Estimates, from a fitted model

# ML-estimated melting point [K]; ML-estimated heat of formation [eV/atom]; ML-estimated Debye characteristic temperature [K]; ML-estimated shear modulus [GPa]
SrAg2GeSe4 | 1100 -0.77 180 15
Tl6SBr4 | 650 -0.74 100 6.6
SiYb | 1700 -0.73 290 46
Hg4H4Fe | 460 0.18 140 13
K3TbI6 | 900 -1.7 120 5.7
Al7S10 | 1400 -1.3 520 53
Na3Zr2S19P6Cr3 | 1100 -0.8 260 16
BaIr5 | 2100 -0.07 240 80
HfSc2 (P6/mmm) | 1800 -0.11 280 38
NCl3 | 190 0.09 160 4.4
K3GdI6 | 860 -1.7 120 5.9
BaGe4 (I4/mmm) | 990 -0.35 260 25
BrCl | 220 -0.12 130 4.6
Ba3Er2O2 | 1300 -1.7 160 12
AuVSnSe4 (Fd-3m) | 990 -0.45 180 21
TeBr2 | 490 -0.32 130 7.5
RbMn2NiCl7 | 890 -1.6 200 10
AuSi4 (Aea2) | 1000 0.02 360 46
La2MgSn2 | 1600 -0.76 250 33
H10Ge4 (P21/c) | 240 0.17 230 7.5
Ce0.8Nd0.2Te1.85 | 1700 -1.5 200 28
Be2P | 1700 -0.27 770 77
BaK(BSe2)3 | 870 -0.8 160 9
ZnCd3As2F18 | 760 -2.4 260 17
MgIn3 | 600 -0.11 160 11
TmBr3 | 1200 -2.2 140 9
KCdBr3 | 700 -1.5 150 9
NiAuSi | 1200 -0.28 280 50
Pr0.7Sc0.3Ru | 1500 -0.31 220 33
V11C | 1900 -0.13 430 61
Rh3O (Pm-3m) | 1600 -0.25 370 80
In2S2Pd3 | 1100 -0.58 220 31